Learned estimates of DFT results for real and hypothetical materials (not calculations):

Calculations on C14Li14O7Co in P21, No. 4 with ML-r2SCAN+rVV10 yield an average electron effective mass of 8.8 m₀.
Calculations on MoO(SnO4) in C2/c with ML-r2SCAN+U yield an average electron effective mass of 1.72 m₀.
Calculations on AlScAs2 in P-4m2, No. 115 with ML-r2SCAN+rVV10 yield an average electron effective mass of 0.64 m₀.
With ML-r2SCAN, we obtain for Er2O2Se in P-3m1, No. 164 an average electron effective mass of 0.58 m₀.
With ML-r2SCAN, we obtain for AgInGa14O24 in P1, No. 1 an average electron effective mass of 7.4 m₀.
Calculations on InAlNbSe5 in Pc, No. 7 with ML-r2SCAN+rVV10 yield an average electron effective mass of 1.36 m₀.
Calculations on AgNiSbSe3 in P212121, No. 19 with ML-r2SCAN yield an average electron effective mass of 0.82 m₀.
Calculations on BiTiNbO6 in P31, No. 144 with ML-r2SCAN yield an average electron effective mass of 2.46 m₀.
With ML-r2SCAN+rVV10, we obtain for NaTlCl4 in I41/a an average electron effective mass of 0.62 m₀.
With ML-r2SCAN, we obtain for GeTaO4 in Cmcm an average electron effective mass of 1.27 m₀.
With ML-HSE06 with spin-orbit coupling where it matters, over all directions, we obtain for RbScTe2 in Aea2, No. 41 (carriers: electrons) an average electron effective mass of 0.76 m₀.
Calculations on Na3Tl(NO3)4 in R32, No. 155 with ML-r2SCAN yield an average electron effective mass of 5.5 m₀.
With ML-r2SCAN, we obtain for Ra3Si4P6 in P21/m, No. 11 an average electron effective mass of 0.45 m₀.
Calculations on MgSe in P63/mmc, No. 194 with ML-r2SCAN+rVV10 yield an average electron effective mass of 0.34 m₀.
Calculations on Co2InO6 in Pnnm, No. 58 with ML-r2SCAN+U yield an average electron effective mass of 6.7 m₀.
With ML-r2SCAN+U, we obtain for Ti2(SO4)3 in P-1, No. 2 an average electron effective mass of 13.6 m₀.
With ML-HSE06 with spin-orbit coupling where it matters, over all directions, we obtain for C15H10Cl2O in P-1, No. 2 an average electron effective mass of 5.3 m₀.
Calculations on CaCd3Se4 in P-43m with ML-r2SCAN+rVV10 yield an average electron effective mass of 0.174 m₀.
With ML-r2SCAN+U, we obtain for Y2SGeO8 in F222 an average electron effective mass of 0.58 m₀.
With ML-r2SCAN+U+rVV10, we obtain for Li2HfBr6 in R-3 an average electron effective mass of 2.9 m₀.
With ML-r2SCAN, without spin-orbit coupling, over all directions, we obtain for ordered Sr0.8Ca0.2O in P63/mmc, No. 194 an average electron effective mass of 0.62 m₀.
Calculations on ordered Cs1.2K0.8YbCl4 in I4/mmm, No. 139 with ML-r2SCAN+rVV10 yield an average electron effective mass of 0.44 m₀.
With ML-r2SCAN, we obtain for YAsS4 in I41/acd an average electron effective mass of 1.30 m₀.
Calculations on RbTaNb2O8 in P1, No. 1 with ML-r2SCAN+rVV10 yield an average electron effective mass of 1.64 m₀.
With ML-r2SCAN, we obtain for CaMgSe2 in R3m, No. 160 an average electron effective mass of 0.47 m₀.
Calculations on Na3AlIn2Ag6Te9 in C2/c, No. 15 with ML-r2SCAN+rVV10 yield an average electron effective mass of 0.175 m₀.
With ML-r2SCAN, we obtain for PbCuRuF7 in Cc, No. 9 an average electron effective mass of 15.6 m₀.
Calculations on K2NbF6 in P42/mnm with ML-r2SCAN yield an average electron effective mass of 32 m₀.
Calculations on KNaCoBr4 in P21/m, No. 11 with ML-r2SCAN+U+rVV10 yield an average electron effective mass of 31 m₀.
Calculations on Er2CdO4 in Fd-3m, No. 227 with ML-r2SCAN yield an average electron effective mass of 0.37 m₀.
With ML-r2SCAN+rVV10, we obtain for TlHgInCl2 in P21/m, No. 11 an average electron effective mass of 0.40 m₀.
With ML-r2SCAN+rVV10, we obtain for TlPaI6 in C2/m an average electron effective mass of 10.2 m₀.